CsLiY₂O₄ (space group Cmcm), (112) facet
functional: an ML model of the study of adsorption in HSE06+D4 (starting from r2SCAN's structures)
F* adsorption energy ΔE_ads (hybrid DFT, HSE06+D4): -0.19 eV

amorphous Al37Ta35Sb28 oxide
functional: ML-r2SCAN meta-GGA
remark: a learned potential made the glass
predicted Eg including tail states: 3.48 eV